ML-r2SCAN gives Ga2HfNbN5 (Pna21) an E_f of -1.0 eV/atom.

ML-BEEF-vdW predicts that Co2NiGe18B6 (P-6m2) has an E_f of 0.1 eV/atom.